Estimates for ideal, clean interfaces

We ran estimated r²SCAN+rVV10 on Au(111) on top of Ta2Si(101) and found that its ideal work of separation is 3.16 J m⁻².
We ran estimated r²SCAN+rVV10 on I-42d AgInTe2(001) on F-43m BAs(100) and found that its ideal work of separation is 1.35 J m⁻².
We ran estimated r²SCAN+rVV10 on Be(0001) on top of LaS(100) and found that its ideal work of separation is 1.79 J m⁻².
We ran estimated r²SCAN+rVV10 on PtSi(100) on top of PbI2(0001) (remark: this method failed a lab check: work of separation) and found that its ideal work of separation is 0.3 J m⁻².
When Ir(110) on top of FeSi(110) is calculated with estimated r²SCAN+rVV10 (remark: this method failed a lab check: work of separation), the ideal work of separation is 5.04 J m⁻².
We ran estimated r²SCAN+rVV10 on AlN(0001)A on top of Rb2TeCl6(111) and found that its ideal work of separation is 0.46 J m⁻².
When ZrSi(010) on top of YB2(11-20) is calculated with estimated r²SCAN+rVV10, the ideal work of separation is 2.53 J m⁻².
We ran estimated r²SCAN+rVV10 on NdS(100) on top of ErAs(100) and found that its ideal work of separation is 1.75 J m⁻².
We ran estimated r²SCAN+rVV10 on Nb2Se(100) on top of NaI(100) (remark: this method failed a lab check: work of separation) and found that its ideal work of separation is 0.48 J m⁻².
When NdPt2(110) on top of MgAg(110) is calculated with estimated r²SCAN+rVV10, the ideal work of separation is 2.44 J m⁻².
When P6222 TaGe2(0001) on P212121 GeF2(011) is calculated with estimated r²SCAN+rVV10 (remark: this method failed a lab check: work of separation), the ideal work of separation is 1.09 J m⁻².
When cubic GeTe(110) on top of Ba3W2O9(01-12) is calculated with estimated r²SCAN+rVV10, the ideal work of separation is 0.5 J m⁻².
We ran estimated r²SCAN+rVV10 on Ti3SiC2(0001) on top of LaRh(001) and found that its ideal work of separation is 3.31 J m⁻².
When MoP(10-11) on top of HfMo2(110) is calculated with estimated r²SCAN+rVV10, the ideal work of separation is 4.53 J m⁻².
When the interface between TiAl(101) and Mg-terminated KMgF3(001) is calculated with estimated r²SCAN+rVV10 (remark: this method failed a lab check: a work of adhesion's change between two substrates), the ideal work of separation is 0.72 J m⁻².
We ran estimated r²SCAN+rVV10 on Zr2Ni(211) on top of IrSb3(110) (remark: this method failed a lab check: work of separation) and found that its ideal work of separation is 3.15 J m⁻².
When Fe(110) on top of CaGeN2(110) is calculated with estimated r²SCAN+rVV10 (remark: this method failed a lab check: work of separation), the ideal work of separation is 2.53 J m⁻².
We ran estimated r²SCAN+rVV10 on Sm2O2Te(103) on top of Sr2NI(10-14) and found that its ideal work of separation is 0.92 J m⁻².
We ran estimated r²SCAN+rVV10 on HfRu(100) on top of AgScO2(0001) (remark: this method failed a lab check: work of separation) and found that its ideal work of separation is 3.23 J m⁻².
We ran estimated r²SCAN+rVV10 on ZrGe2(010) on top of ZrNi3(0001) and found that its ideal work of separation is 3.4 J m⁻².
We ran estimated r²SCAN+rVV10 on Fm-3m Cu(111) on Fm-3m Yb(110) and found that its ideal work of separation is 2.34 J m⁻².
We ran estimated r²SCAN+rVV10 on YbIn(111) on top of NbB2(0001) and found that its ideal work of separation is 3.19 J m⁻².
We ran estimated r²SCAN+rVV10 on the interface between Ag(001) and Al2SiO5(001) (remark: this method failed a lab check: a work of adhesion's change between two substrates) and found that its ideal work of separation is 0.68 J m⁻².
We ran estimated r²SCAN+rVV10 on ZnSe(100) on top of ZnSiN2(010) and found that its ideal work of separation is 0.79 J m⁻².